A machine-learned model estimated all of the following values to approximate the stated functional; they are not calculations or measurements. Some random noise has been added.

System: the W interstitial at the interface of Si(110) with an overlayer of Lu (remark: an idealized interface); functional: surrogate DFT-r2SCAN; dopant segregation energy (best interface site relative to the semiconductor interior, negative if the interface is preferred): -3.25 eV.
Using surrogate DFT-r2SCAN, we find that the segregation energy (negative when the best interface site is more stable than a site inside the semiconductor) for a single Fe interstitial at the interface that Si(111) forms with TiGe2 (C54) (remark: an idealized interface) is -1.86 eV.
In the case of an interstitial Pd atom at the Si(001) face beneath a layer of amorphous Al0.6Ti0.4O1.7 (remark: an idealized interface; a learned potential made the glass), the interface segregation energy from surrogate DFT-r2SCAN is -0.53 eV.
For an extra Cr atom between lattice sites placed at the amorphous Si0.2Ti0.8O2-on-SiGe(001) interface (remark: an idealized interface; a learned potential made the glass), we find the surrogate DFT-r2SCAN interface segregation energy (referenced to the dopant inside the semiconductor, negative if the best interface site attracts it) to be -0.4 eV.
System: the C-on-Ge substitution at an interface site in the ErSi (CrB type)/Ge(001) stack (remark: an idealized interface); functional: surrogate DFT-r2SCAN; minimum segregation energy (interface minus semiconductor interior, at the most favourable site): -1.0 eV.
The dopant segregation energy that surrogate DFT-r2SCAN assigns to an extra Zn atom between lattice sites at the junction of ReSi (relaxed from COD 4124670) and Si(111) (remark: an idealized interface) is -1.8 eV.
Within the surrogate DFT-r2SCAN approximation, the interfacial dopant segregation energy for the Fe3Si (D03)/Si(111) heterointerface hosting an extra Ag atom between lattice sites (remark: an idealized interface) takes the value -1.6 eV.
Q: What is the surrogate DFT-r2SCAN interface segregation energy (lowest-energy interface site minus semiconductor bulk site) for an interface between ZrNi3 and Si(001) containing Ga substituting for Si (remark: an idealized interface)? A: -0.88 eV.
With exchange and correlation described by surrogate DFT-r2SCAN, the best-site segregation energy (interface minus semiconductor interior) for the Lu (hcp)/SiGe(001) heterointerface hosting one B atom in an interstitial position (remark: an idealized interface) is about -2.88 eV.
For the segregation energy (negative when the best interface site is more stable than a site inside the semiconductor) of the F interstitial at the interface between Ba and Si(001) (remark: an idealized interface), surrogate DFT-r2SCAN yields -4.57 eV.
For the minimum segregation energy (interface minus semiconductor interior, at the most favourable site) for substitutional S on the Si site at the boundary between SiGe(001) and a film of ErSi (CrB type) (remark: an idealized interface), the surrogate DFT-r2SCAN value is -4.9 eV.
